Q: What does ML-r2SCAN give for Ba2In3Sn4Pb in Cmce, #64?
A: The width of the hyperbolic frequency range is 0.09 eV.

Q: What does ML-r2SCAN+U give for Mg(VO)2(PO4)2 in P2_1/c, #14?
A: The Debye velocity is 4.7 km/s.